# Machine-learning estimates for possibly hypothetical materials

ML-r²SCAN+rVV10 with HSE06 band edges run on orthorhombic GeSe(001)/orthorhombic PbZrO3(100) interface finished: valence offset (film less substrate) = 1.30 eV
ML-r²SCAN+rVV10 run on orthorhombic Zn5Ni2Y (Immm, no. 71) finished: bulk modulus = 102 GPa